* Hf2Zr2Ga2N3 [R-3m], (0001) surface: ML-r²SCAN surface formation energy 1.18 J/m²